amorphous In$_2$O$_3$–Na$_2$O–ZnO–SiO$_2$ (69.9 mol% In$_2$O$_3$, 7.1 mol% Na$_2$O, 14.2 mol% ZnO, 8.8 mol% SiO$_2$) was studied in ML-r2SCAN (remark: a learned potential made the glass), where its static dielectric constant ε$_0$ equals 14.7.

Within ML-r2SCAN+D4, Co$_2$TaTe$_6$ in C2/m is found to have an estimated band gap of 0.00 eV.